Estimated by a model fitted to DFT

CaF2 (space group Fm-3m), interstitial Br atoms in the +1 charge state, fluorite-type by ML-HSE06 -> migration energy 1.16 eV
zinc-blende CdTe, interstitially diffusing Co in the +3 charge state by ML-predicted r2SCAN -> migration barrier 0.81 eV
Sc2O3 (space group Ia-3), substitutional Ta on the Sc sublattice diffusing with a Sc vacancy in charge state -1, bixbyite by estimated r2SCAN -> migration barrier 3.42 eV
HfSiO4 (space group I41/amd), P interstitial with charge +1, zircon-type by ML-predicted r2SCAN -> migration energy 1.08 eV
rutile TiO2, Mo interstitial, q = +6 by ML-estimated r2SCAN -> energy barrier for diffusion (excluding formation) 1.31 eV
ZnTe (space group F-43m), interstitial As in charge state -1, zinc-blende by estimated r2SCAN -> energy barrier for diffusion (excluding formation) 0.58 eV
ZrO2 (space group P21/c), Zn migration by the interstitial mechanism, monoclinic, charge 0 by surrogate r2SCAN -> rate-limiting migration barrier 2.23 eV
bixbyite Y2O3, I atom at an interstitial site [+1] by surrogate r2SCAN -> migration barrier 1.27 eV
bulk 2H-MoS2, Nb in interstitial configuration with charge +1 by ML-estimated r2SCAN -> migration enthalpy 1.41 eV
TaC, vacancy-assisted Te on Ta sites (with V_Ta), rock-salt by ML-r2SCAN -> migration barrier 5.14 eV
LaAlO3 (space group R-3c), Be migration by the interstitial mechanism, rhombohedral, charge +2 by ML-predicted HSE06 -> migration enthalpy 1.29 eV
GaP, Mo in interstitial configuration carrying total charge +2, zinc-blende by ML-estimated r2SCAN -> migration enthalpy 1.35 eV